# Learned estimates of DFT results (not first-principles results)

Within ML-r²SCAN, Ti3Ru2Pd3 [P-62m] is found to have an elastic constant (C44) of 63.9 GPa.
Within ML-r²SCAN, Ti3Ir2Cu intermetallic [P4/mmm, #123] is found to have a Curie Weiss temperature of 247 K.